Rough figures, taken from calculations and perturbed at random

Calculations on a nearest-neighbor Y_{Zr}–Mg_{Hf} pair in monoclinic ordered Hf0.5Zr0.5O2 in Pc, no. 7 (long-range-ordered alloy) with approximate HSE06 (remark: the host may rearrange around Mg_Hf–Y_Zr(0); the host may rearrange around Mg_Hf(+1); a lower state of Mg_Hf(+1) may be missing) yield a binding energy (positive if they attract) (Mg_Hf(+1) + Y_Zr(-1) → Mg_Hf–Y_Zr(0)) of 0.18 eV.